These calculated values have been blurred a little, so none is exact.

We consider a Si vacancy (V_Si) in tetragonal zirconium silicate (I41/amd) (remark: the host may rearrange around v_Si(-1); v_Si can rearrange into a lower defect), for which the approximate HSE06 metastable ε(−/2−) − E_v is 2.9 eV.
As for As for Si in plane 3 (site 1, with 4 Si as neighbours) at a contact of amorphous Ti0.33Si0.67 on Si, sample 3, the change in n-type Schottky barrier height with approximate HSE06 + SOC comes out at -0.8 eV.
The approximate PBE0 prediction for the binding energy of the complex for (C_B–N_B)^{2-} formed from C_B^{-} + N_B^{-} (> 0 is attractive) of a C–N defect pair (C_B–N_B) in h-boron nitride (P63/mmc) (remark: some electrons of C_B–N_B(-2) may be the host's own; the host may rearrange around N_B(-1)) is about 1.92 eV.
With the approximate HSE06 + SOC functional, the conduction band offset ΔE_c (positive if lower in AlAs0.4375Sb0.5625) for the interface of AlAs0.4375Sb0.5625 with In0.625Ga0.375As, (001) orientation, at the in-plane lattice constant of InP works out to about -1.02 eV.
Question: For Zr migration by the interstitial mechanism in SnO2 (P42/mnm, rutile, charge +4), what is the E_mig along [0 0 1] in approximate r2SCAN? Answer: about 1.8 eV.
Q: What is the approximate r2SCAN energy of the highest-lying transition state in which the impurity atom moves for V_O-mediated N_O diffusion in corundum alumina (q = -1) (remark: At the highest saddle the closed shell isn't the lowest electronic state)? A: 4.5 eV.
For lead substituted for germanium or silicon at the interface of Ge grown on Si(110) (areal density 1.59 × 10¹⁴ cm⁻²), the energy change on moving the impurity from the main interface site to a substitutional site in the germanium interior at the approximate r2SCAN level of theory is about 0.0 eV.
Using approximate r²SCAN (Ansatz, on a learned potential's structure, mesh ang: 32), we find that the segregation energy per defect for the S-doped Cu Σ9(114) grain boundary (S replacing Cu at the open site) is -0.40 eV.
In the approximate HSE06 description of Cl migration by the interstitial mechanism in SnO2 (P42/mnm, rutile, charge +1), the E_mig along [0 0 1] is 0.38 eV.
Question: For a Ga–N defect pair (Ga_Zn–N_O) in wurtzite zinc oxide, what is the binding energy of the complex for (Ga_Zn–N_O)^{0} formed from Ga_Zn^{+} + N_O^{-} (> 0 is attractive) in approximate HSE06? Answer: about 1.13 eV.
Question: For BiTeI on MoS2 (remark: this method failed a lab check: barrier for holes), what is the valence band offset ΔE_v (positive if lower in BiTeI) in approximate r²SCAN+rVV10 with HSE06 band edges? Answer: about -0.07 eV.
Approximate r²SCAN (VASP, relaxed, k points: 4, spin orbit: False) change in n-type Schottky barrier height for Sb substituting for Ge in plane 5 (site 1, 4 Ge neighbors) at the a-Ti0.50Ge0.50/Ge interface, sample 1: about -0.7 eV.
